compound; theory; remark; per-atom formation energy [eV/atom]
non-crystalline AlH (atomic ratio Al:H = 89:11, 2.382 g/cm3); ML-r²SCAN+rVV10; a learned potential made the glass; 0.1